Approximate values from a learned model for known or invented materials (not first-principles results).

Q: What does ML-DFT (r2SCAN) give for the (10-14) face of Mg11Al15FeMoO38 (R3m, #160) (from the bulk band edges)?
A: The electron affinity (EA) is 3.80 eV.

Q: What does ML-r²SCAN+rVV10 give for the (010) surface of Cs2Ge2S5 (C2/c) (from the bulk band edges)?
A: The electron affinity (EA) is 2.32 eV.